In place of calculations or measurements, all entries below give a machine-learned model's estimate of what the named method would yield. Some random noise has been added.

Surrogate DFT-r2SCAN relaxed film-substrate work of separation for a layer of Ti(0001) on a substrate of NbO(110) (niobium monoxide type) with sulfur at a coverage of 0.60 ML sandwiched between them (remark: not checked against measurements): 2.18 J/m^2.
In the surrogate DFT-HSE06 description of W on Be's site next to interstitial Nb in wurtzite BeO (P63mc), the binding energy Eb for neutral pair from neutral constituents (energy cost of separating the pair) is 1.4 eV.
For the binding energy for neutral pair from neutral constituents (energy cost of separating the pair) for the Crᵢ–Cd_Si complex in zincblende Si₀.₅Ge₀.₅ (ordered mixed crystal), the surrogate DFT-HSE06 value is 1.69 eV.
Q: What is the surrogate DFT-HSE06 binding energy of the complex for neutral defects (energy released on pairing) for a defect pair of Ba on the B site and the Fe interstitial (Ba_B–Fe_i) in boron nitride (F-43m)? A: 4.1 eV.
Question: For TiN(001) on Ti-terminated Ti$_{3}$AlC$_{2}$(0001) (312 MAX type) with 0.41 ML of magnesium between them (remark: this method has passed no lab check, and failed one on pairs that react), what is the interfacial work of separation (both surfaces relaxed, impurity retained by the one that binds it more strongly) in surrogate r2SCAN+rVV10? Answer: 1.53 J/m^2.
With the surrogate r2SCAN+rVV10 functional, the work of separation (relaxed, with the impurity staying on whichever surface gives the lower energy) for the Ag(111)/ZrN(001) (rock salt type) interface with carbon at 0.47 monolayer coverage (remark: this method has passed no lab check, and failed one on pairs that react) works out to 1.64 J/m^2.
The surrogate DFT-HSE06 result for the binding energy (positive if they attract) (between neutral defects) of Pd on Si's site next to Sb on Hf's site in HfSiO4 (I41/amd) is about 6.01 eV.
For the H interstitial next to Cu on a lattice site in diamond cubic silicon (No. 227), the binding energy Eb for neutral defects (energy released on pairing) expected from surrogate DFT-HSE06 is 1.9 eV.
Applied to an interface between NbGe$_{2}$ and Si(110) containing one sulfur atom in an interstitial position (remark: an idealized interface), surrogate DFT-r2SCAN gives the energy of segregation (dopant at the optimal interface site minus dopant in the semiconductor) as -3.0 eV.
The surrogate DFT-HSE06 result for the complex binding energy for neutral pair from neutral constituents (positive if bound) of the Ni-Ni pair (Ni_Ge–Ni_Si) in zinc blende Si0.5Ge0.5 (compositionally ordered alloy) is -0.2 eV.
We consider Al-terminated Ti$_{2}$AlN(0001) (211 MAX type) covered first with 6.5e14 atoms/cm² of fluorine and then with Ag(001) (remark: this method has passed no lab check, and failed one on pairs that react), for which the surrogate r2SCAN+rVV10 relaxed separation work is 1.4 J/m^2.
The relaxed interfacial work of separation for Ag(111)/GeO$_{2}$(101) (rutile structure) with 9.7e14 carbon atoms per square centimetre between film and substrate (remark: this method failed a lab check: a work of adhesion's change between two substrates), according to surrogate r2SCAN+rVV10, is about 1.0 J/m^2.
